an Au3Zr gate on a-SiO2 was studied in ML-DFT (r2SCAN) (remark: a learned potential made the glass; this method failed a lab check), where its WF_eff equals 4.29 eV.

Within ML-DFT (r2SCAN), a dilute solid solution of indium in α-Cr is found to have an enthalpy of dissolution of the solute from its elemental form of 1.23 eV.

Within ML-HSE06 on a learned potential's paths, O migration by the vacancy mechanism in Ta2O5 in C2/c (charge: -2, path: the easiest) is found to have a migration barrier E_m of 1.31 eV.

Within ML-hybrid DFT (HSE06), Mg3Pb3Br4Cl8 in Pmmm, no. 47 is found to have an estimated energy band gap of 4.03 eV.

Within ML-r²SCAN+rVV10, CsHoTe2 in R3, no. 146 is found to have a hole effective mass of 0.59 m₀.

AsTe2 in C2/m, no. 12 was studied in ML-DFT (r2SCAN), where its α_V/3 at 300 K equals 21.4 10⁻⁶/K.

BeGa2Te3S in P1, no. 1 was studied in ML-r²SCAN and r²SCAN+rVV10, where its optical dielectric constant equals 8.1.

LiMnNb3ZnCr in I4/mmm, no. 139 was studied in ML-DFT (r2SCAN) (remark: without LO-TO splitting), where its highest phonon wavenumber at q = 0 (without LO–TO splitting) equals 380 1/cm.